Estimates, from a fitted model

Columns: ML-estimated formation enthalpy [eV/at.]; ML-estimated bulk modulus [gigapascals]; ML-estimated θ_D [K]
NbP2: -0.77 181 600
CoCs2O2: -1.39 28.9 170
CoLa3PrS7: -2.11 68 280
As6Ba8I4O27: -2.23 54 270
B2Te3: 0.06 23.2 190
PF3: -2.43 5.1 160
As2GaKS7: -0.51 18.2 210
Cu3O6S: -1.12 66 370